Estimates, from a fitted model

# ML-estimated volume per atom [Å³]; ML-estimated Debye temperature [kelvins]; ML-estimated formation enthalpy [eV/atom]
KNa2AlF6 [Fm-3m] 13.29, 432, -3.45
Y$_2$Cd$_3$B 21.2, 279, -0.43
Cs3DyCl6 38.1, 144, -2.47
Te$_{0.98}$Se$_{0.02}$O$_2$ 14.77, 234, -1.10
LaGa5IO11 13.03, 404, -2.24
Li$_2$Ca$_3$GeN$_4$ 13.22, 540, -0.90
Na23.96Te0.04Si136 19.75, 496, -0.04
Pr4P6O21 12.95, 437, -3.18
C$_{10}$H$_4$ClO 10.77, 301, -0.03
K$_2$AgGaP$_2$ 25.8, 239, -0.49
KTbH$_2$C$_2$S$_{0.94}$W$_{0.06}$O$_9$ 12.48, 327, -1.94
CaH$_8$C$_4$N$_2$O$_2$ 9.20, 403, -0.57
NaPI$_2$Cl$_2$O$_9$ 16.52, 241, -0.86
KNdBi$_4$ 33.0, 134, -0.55
Ba$_{13}$Gd$_8$Zn$_4$Pt$_4$O$_{37}$ 15.05, 343, -2.78
MgSiP [Ima2, orthorhombic] 19.87, 495, -0.47
CsAlH$_2$ 23.2, 201, -0.22
Ag$_3$H$_7$Ru [P4$_2$/mnm, tetragonal] 9.47, 263, 0.12
Li6Au16Ni7 14.47, 219, -0.21
Ca2Cr2H2O9 12.76, 382, -2.11
Eu$_3$Pd$_4$ 22.2, 184, -0.79
RbLaTe4 37.2, 167, -1.14
RbNaSnCl$_6$ 28.1, 162, -1.66
TbMg$_4$Cu$_3$O$_{12}$ 10.27, 554, -1.97